Machine-learning estimates, not calculations

With ML-HSE06, we obtain for Fe on Ga's site next to interstitial O in wurtzite GaN a binding energy of the complex formed via Fe_Ga(0) + O_i(+1) → Fe_Ga–O_i(+1) of 0.45 eV.
Calculations on S substituting for As directly beside the Ta_Ga substitutional defect in ZB GaAs with surrogate HSE06 yield a binding energy (positive if they attract) (S_As(+1) + Ta_Ga(0) → S_As–Ta_Ga(+1)) of 0.38 eV.
Calculations on C on Si's site next to interstitial vanadium (V, which isn't a vacancy) in 4H-SiC in P63mc with surrogate DFT-HSE06 yield a binding energy of the complex (> 0 is attractive) for C_Si× + vanadium_i• ⇌ (C_Si–vanadium_i)• of 1.87 eV.
With surrogate HSE06, we obtain for a N_i interstitial beside an extra, interstitial Li atom in alpha-quartz SiO2 in P3221 a binding energy (positive if they attract) (Fermi level at the valence band's top) of -1.64 eV.
With ML-predicted HSE06, we obtain for the Ca_Zr-V_Zr pair in m-ZrO2 a neutral-state association energy of 1.23 eV.
Calculations on a nearest-neighbor pair of substitutional Sc on the Zr sublattice and Ge replacing a Zr atom in HfZrO4 in Pc (an ordered alloy) with ML-HSE06 yield a reaction energy gain for Ge_Zr(0) + Sc_Zr(0) → Ge_Zr–Sc_Zr(0) of 0.33 eV.
Calculations on a complex of chlorine on the oxygen site and an extra, interstitial oxygen atom in B4 ZnO with surrogate HSE06 yield a binding energy (positive if they attract) (Fermi level at the valence band's top) of -0.71 eV.
With ML-HSE06, we obtain for the Li_Ga-V_Ga pair in β-Ga2O3 in C2/m a binding energy for Li_Ga(-2) + v_Ga(+1) → Li_Ga–v_Ga(-1) of 1.05 eV.
With estimated HSE06, we obtain for the nearest-neighbour pair of Te substituting for Ge and an extra H atom between lattice sites in germanium a defect-pair binding energy for Te_Ge(+2) + H_i(-1) → Te_Ge–H_i(+1) of 1.3 eV.
Calculations on N at an interstitial site paired with Se at a site normally held by O at nearest-neighbour distance in hexagonal La2O3 with ML-predicted HSE06 yield an association energy for Se_O(+4) + N_i(+3) → Se_O–N_i(+7) of -0.78 eV.
Calculations on Al-site Fe neighboring interstitial vanadium in α-aluminium oxide in R-3c with ML-HSE06 yield a pair binding energy for Fe_Al^{0} + vanadium_i^{3+} -> (Fe_Al-vanadium_i)^{3+} (energy cost of separating the pair) of 0.17 eV.
Calculations on a complex of Cu in place of one Ga atom and Sc on the In site in In0.5Ga0.5As, with In and Ga in alternate (001) planes (the real alloy is mostly random) with surrogate HSE06 yield a Fermi-level-dependent binding energy at the valence band's top of 0.02 eV.
Calculations on the first-neighbour pair formed by an interstitial H atom and a single Na interstitial in diamond (C) with ML-predicted HSE06 yield a stabilization energy of the pair in H_i(+1) + Na_i(+1) → H_i–Na_i(+2) of -0.66 eV.
Calculations on the Ga_B-N_i complex in h-BN in P63/mmc with surrogate HSE06 yield a binding energy associated with Ga_B(0) + N_i(+2) → Ga_B–N_i(+2) of 0.8 eV.
With surrogate HSE06, we obtain for a complex of an Ag atom occupying an Al site and a Mn atom at an interstitial site in wurtzite AlN a E_B (neutral) of 4.89 eV.
Calculations on a missing Zn atom beside a Lu atom occupying a Zn site in crystalline InGaZnO4, with Ga and Zn ordered in rows with surrogate HSE06 yield a binding energy (positive if they attract) (Fermi level at mid-gap) of 1.04 eV.